| formula | symmetry | theory | remark | result |
|---|---|---|---|---|
| amorphous W54Sr40Ta6 oxide | - | ML-r²SCAN+rVV10 | a learned potential made the glass | density 5.71 g/cm³ |
| calcium selenite | P21 | ML-hybrid DFT (HSE06) | - | electronic permittivity 2.92 |
| Ga0.5625Al0.4375N/In0.0625Al0.5625Ga0.375N heterojunction (substrate: CdO(10−10)) | - | ML-HSE06 with spin–orbit coupling | this method failed a lab check | hole barrier from the first layer into the second 0.04 eV |
| Sn2Ta2O7 | P1 | ML-hybrid DFT (HSE06) | - | electronic permittivity 5.26 |
| Hf5Si3/3C-SiC(001) metal-semiconductor junction | - | ML-DFT (r2SCAN) | - | interface energy 1.95 J/m² |
| NiOF2 | Cmcm | ML-r²SCAN+U+rVV10 | - | predicted band gap 1.72 eV |
| Ni3S2(10-11) on top of trigonal Si3N4(10-10) | - | ML-r²SCAN+rVV10 | this method failed a lab check | work of separation 1.41 J/m² |
| Zr2Zn3Sn | Fmmm | ML-DFT (r2SCAN) | - | bulk modulus 113 GPa |